Machine-learning estimates, not calculations

ML-predicted HSE run on 3C-carborundum (F4̄3m, No. 216), Cl–N defect pair (Clᵢ–Nᵢ) finished: association energy for (Clᵢ–Nᵢ)¹⁺ from Clᵢ¹⁺ + Nᵢ⁰ (positive = bound) = 1.26 eV
ML-HSE run on 3C-gallium monophosphide, Y–Na defect pair (Y_{Ga}–Naᵢ) finished: association energy for E_F at the CBM (positive = bound) = 0.13 eV
estimated HSE run on wurtzite GaN (P63mc), vacancy of Ga next to a vacancy of Ga finished: association energy for (V_{Ga}–V_{Ga})⁰ from V_{Ga}⁰ + V_{Ga}⁰ (positive = bound) = 1.22 eV
estimated HSE run on zinc-blende GaAs (F-43m), Cu on Ga's site next to interstitial Mn (remark: shallow levels aren't counted) finished: (0/1-) charge transition level above the VBM = 0.87 eV